At the ML-r²SCAN level, Zr2AgAl3 (Pmm2) shows a Drude plasma frequency of 3.40 eV.

According to ML-HSE06 + spin-orbit coupling, In0.625Al0.25Ga0.125As/In0.5625Ga0.4375As on InP(110) (remark: this method failed a lab check) has a valence band offset ΔE_v (positive if lower in the second layer) of -0.10 eV.

At the ML-r²SCAN level, Ca5Ru3Rh2O15 (R3) (remark: without LO-TO splitting) shows a maximum zone-center phonon frequency (no LO-TO splitting) of 700 1/cm.

At the ML-r²SCAN level, the Ca₅Si₃/AlGaN₂(0001) interface shows an interface energy per unit area of 0.84 J m⁻².

At the ML-r²SCAN+rVV10 level, Cs4GeSe4 (P-43n) shows a heat of formation of -1.23 eV atom⁻¹.

According to ML-r²SCAN+rVV10, Cs₂NaCaCl₅ (No. 36) has an effective hole mass of 7.6 m_e.

At the ML-r²SCAN+rVV10 level, KLi₂YCl₆ (No. 146) shows a predicted band gap of 5.76 eV.

According to ML-r²SCAN+rVV10, C₂H₅PtO₄P (No. 14) has a heat of formation of -0.90 eV atom⁻¹.

At the ML-r²SCAN level, PuVMn (No. 156) shows a predicted band gap of 0.00 eV.

According to ML-r²SCAN and r²SCAN+rVV10, Bi₈TiF₆ (No. 90) has a static dielectric constant ε_0 of 22.8.

At the ML-r²SCAN level, LiCdInF6 (P42nm) shows a heat of formation of -2.78 eV atom⁻¹.

At the ML model of a dielectric-dependent hybrid + spin-orbit coupling level, a SrSn₀.₂₅Ti₀.₇₅O₃/CaSnO₃ heterostructure (substrate: PbSnO₃(001)) (remark: this method failed a lab check) shows a conduction band offset ΔE_c (positive if lower in the first layer) of 0.13 eV.

According to ML-r²SCAN with HSE06's shift, a-BSiYON (19.4 at.% B, 14.6 at.% Si, 5.5 at.% Y, 48.4 at.% O and 12.1 at.% N) (remark: a learned potential made the glass; this method failed a lab check) has a predicted band gap energy by the Tauc method of 5.43 eV.

At the ML-r²SCAN+rVV10 level, Ba₄VSi₂Au₄Se₈S₄ (No. 146) shows an effective hole mass of 3.22 m_e.

According to ML-r²SCAN+rVV10 with HSE06 band edges, the rhombohedral KBrO₃(112̄0)/orthorhombic LaBO₃(100) heterojunction has a valence band offset ΔE_v (positive if lower in the substrate) of -0.54 eV.

At the ML-r²SCAN+rVV10 with HSE06 band edges level, the trigonal Se(101̄0)/monoclinic Sr₂B₂O₅(001) heterojunction shows a valence band offset ΔE_v (positive if lower in the substrate) of 1.56 eV.